crystal & method & specific interface energy γ$_i$ [J/m2] \\
\hline
K/ZnTe(001) interface & ML-r2SCAN & -2.1 \\
Ti2AlC on AlP(001) & ML-r2SCAN & 0.2 \\
Nb$_2$AlC/AlGaSb$_2$(001) interface & ML-r2SCAN & 1.0 \\
AuIn$_2$/GaP(110) interface & ML-r2SCAN & 0.9 \\